Estimates from a network trained on simulations for possibly hypothetical materials (not calculations).

| formula | symmetry | system | functional | result |
|---|---|---|---|---|
| Y5LiAg4 | P4/mmm | - | ML-r²SCAN | bulk modulus 61 GPa |
| Ca3Ir2Zn9 | Immm | neutral Vac_Ca, Ca-rich | ML-r²SCAN | formation energy E_f 2.52 eV |
| C10H10BrO5P | P-1 | - | ML-HSE06 | high-frequency dielectric constant 2.81 |
| Pm-3m SrZrO3(100) on P21/c Mg3P2O8(011), fit 2 | - | - | ML-r²SCAN+rVV10 with HSE06 band edges | Ev(SrZrO3) - Ev(Mg3P2O8) 1.80 eV |